Estimates from a network trained on simulations.

compound  symmetry  functional  remark  top optical phonon [cm-1]
AgInGeO₄  Pnma  ML-r²SCAN  without LO-TO splitting  818